Estimated by a model fitted to DFT

Compound  System  Functional  Migration barrier [eV]
zinc-blende gallium monophosphide  $\mathrm{Vac_{Ga}}$-mediated $\mathrm{Re_{Ga}}$ diffusion, doubly negative  estimated HSE06  2.41
diamond-cubic elemental silicon  $\mathrm{Vac_{Si}}$-mediated $\mathrm{Na_{Si}}$ diffusion, singly positive  surrogate r2SCAN  1.86
4H-carborundum  $\mathrm{Vac_{C}}$-mediated $\mathrm{N_{C}}$ diffusion, doubly negative  ML-HSE06  3.77
α-quartz silicon(IV) oxide  interstitial Pt diffusion, singly positive  ML-r2SCAN  0.58
monoclinic zirconium(IV) oxide  interstitial Te diffusion, net charge +6  estimated r2SCAN  2.74